# Estimates from a network trained on simulations for materials that may not exist

## O8 Sc5 Tl1 (C2/m, no. 12)
ML-r²SCAN results
mean electron effective mass: 1.5 electron masses

## Cr1 O3 (R-3c, no. 167), (11-20) face, from the bulk band edges
ML-r²SCAN results
ionization potential: 8.4 eV

## Al1 Bi2 O5 (P2_1, no. 4)
ML-r2SCAN+rVV10 results
bulk modulus: 96 GPa

## iridium(001) on top of M′-fergusonite-structured yttrium tantalate (−111)
ML-r2SCAN+rVV10 results
remark: this method failed a lab check
work of separation: 1.4 J/m²

## Pbcn Mo2C(101) on I41/a SrMoO4(001)
ML-r2SCAN+rVV10 with HSE06 band edges results
remark: this method failed a lab check
electron barrier: 0.7 eV

## In0.0625Al0.9375As0.4375Sb0.5625–ZnCdS (Zn fraction 0.1875) heterointerface on a (001) GaAs substrate
ML-HSE06+SOC results
remark: this method failed a lab check
hole barrier from the first layer into the second: 1.8 eV

## gold(001) on top of rutile-structured magnesium fluoride (110)
ML-r2SCAN+rVV10 with HSE06 band edges results
electron barrier: 3.4 eV

## platinum(001) on top of β-YF3-structured yttrium fluoride (111)
ML-r2SCAN+rVV10 with HSE06 band edges results
electron barrier: 5.2 eV

## Ga6 Nb2 Si8 Ti15 (C2, no. 5), (101) face
ML-r²SCAN results
work function: 4.1 eV

## titanium dioxide (112) [I4_1/amd]/cubic MgSe2(110)
ML-r2SCAN+rVV10 with HSE06 band edges results
valence offset (film less substrate): -2.7 eV

## Co79Si21 metallic glass
ML-r²SCAN results
remark: a learned potential made the glass; the modulus is about 15% above a fully relaxed glass's
Young's modulus: 171 GPa

## Fe4 La3 O12 Y1 (Pm, no. 6)
ML-r2SCAN+U and HSE06 results
static dielectric constant: 30